Ba₂SeS (space group R-3m), vacant S site (Va_{S})
functional: ML-DD-RSH-CAM
remark: further charges may be stable
transition level above valence band (+1/0): 3.31 eV

Ag₂MgSiTe₄ (space group I-42m), F replacing Te (F_{Te})
functional: ML-HSE
remark: further charges may be stable
transition level above valence band (+1/0): 0.86 eV

Ca₄TeMo₃O₁₆ (space group Pbcn), vacant O site (Va_{O})
functional: ML-HSE
remark: further charges may be stable
transition level above valence band (+1/0): 2.55 eV

gallium lanthanum arsenide GaLaAs₂ (space group P-4m2), vacant As site (Va_{As})
functional: ML-HSE
remark: further charges may be stable
transition level above valence band (+1/0): 0.38 eV

magnesium cadmium telluride MgCdTe₂ (space group P-4m2), Zn replacing Mg (Zn_{Mg})
functional: ML-HSE
remark: further charges may be stable
transition level above valence band (+1/0): 0.01 eV

PbLa2I2 (space group P-3m1), La vacancy
functional: ML-HSE
remark: further charges may be stable
transition level above valence band (+1/0): 0.26 eV

SnGeF6 (space group R-3), Al on Sn's site
functional: ML-DD-RSH-CAM
remark: further charges may be stable
transition level above valence band (+1/0): 4.65 eV

Ca5SeS4 (space group C2/m), Rh on Ca's site
functional: ML-HSE
remark: further charges may be stable
transition level above valence band (+1/0): 0.71 eV

magnesium titanium oxide Mg₂TiO₄ (space group C2/m), vacant O site (Va_{O})
functional: ML-r2SCAN with HSE06 band edges
remark: further charges may be stable
transition level above valence band (+1/0): 3.87 eV

AcP₃O₉ (space group P2₁/m), vacant P site (Va_{P})
functional: ML-r2SCAN with HSE06 band edges
remark: further charges may be stable
transition level above valence band (+1/0): 2.12 eV

ZrTeSe₂ (space group P2₁/c), Zr-on-Se antisite defect (Zr_{Se})
functional: ML-HSE
remark: further charges may be stable
transition level above valence band (+1/0): 0.56 eV

BaSc₆BMo₃AsO₂₃ (space group C2/c), I replacing O (I_{O})
functional: ML-r2SCAN+rVV10 with HSE06 band edges
remark: further charges may be stable
transition level above valence band (+1/0): 3.20 eV

CdZn4O5 (space group I-4m2), Dy on Cd's site
functional: ML-HSE
remark: further charges may be stable; 4f levels left out
transition level above valence band (+1/0): 1.85 eV

Th₃Sn₄PoO₁₆ (space group P-6m2), vacant Sn site (Va_{Sn})
functional: ML-HSE
remark: further charges may be stable
transition level above valence band (+1/0): 0.82 eV

yttrium scandium oxide YSc₃O₆ (space group Ia-3), F replacing O (F_{O})
functional: ML-HSE
remark: further charges may be stable
transition level above valence band (+1/0): 5.02 eV

C₂₂H₂₂N₄ (space group P-1), vacant N site (Va_{N})
functional: ML-r2SCAN with HSE06 band edges
remark: further charges may be stable
transition level above valence band (+1/0): 0.38 eV

calcium aluminum phosphide Ca₃Al₂P₄ (space group C2/c), Si replacing Al (Si_{Al})
functional: ML-DD-RSH-CAM
remark: further charges may be stable
transition level above valence band (+1/0): 1.90 eV

Ti2Ni2AlBi (space group I-42d), Te on Bi's site
functional: ML-r2SCAN with HSE06 band edges
remark: further charges may be stable
transition level above valence band (+1/0): 0.63 eV

molybdenum sulfide MoS₂ (space group P6₃/mmc), Cl replacing S (Cl_{S})
functional: ML-r2SCAN+rVV10 with HSE06 band edges
remark: further charges may be stable
transition level above valence band (+1/0): 0.94 eV

strontium iron nitride Sr₂FeN₂ (space group I4/mmm), Fe-on-N antisite defect (Fe_{N})
functional: ML-DD-RSH-CAM
remark: further charges may be stable
transition level above valence band (+1/0): 1.08 eV

barium bismuth oxide Ba₄Bi₂O (space group I4mm), Ni replacing Bi (Ni_{Bi})
functional: ML-r2SCAN+rVV10 with HSE06 band edges
remark: further charges may be stable
transition level above valence band (+1/0): 0.14 eV

titanium oxide TiO₂ (space group P4₂/mnm), H at an interstitial site (Hᵢ)
functional: ML-r2SCAN with HSE06 band edges
remark: further charges may be stable
transition level above valence band (+1/0): 3.24 eV

GeSe₂ (space group I-42d), Sb replacing Ge (Sb_{Ge})
functional: ML-HSE
remark: further charges may be stable
transition level above valence band (+1/0): 1.14 eV

lanthanum vanadium oxide LaVO₄ (space group P2₁/c), interstitial La (Laᵢ)
functional: ML-r2SCAN with HSE06 band edges
remark: further charges may be stable
transition level above valence band (+1/0): 3.97 eV